Calculated results with some random noise added

Task: estimate the approximate HSE06 hybrid DFT result for F on O's site next to Si on Hf's site in monoclinic HfO2 (space group P21/c).
Answer: binding energy (positive if they attract) (F_O(+1) + Si_Hf(0) → F_O–Si_Hf(+1)) 0.54 eV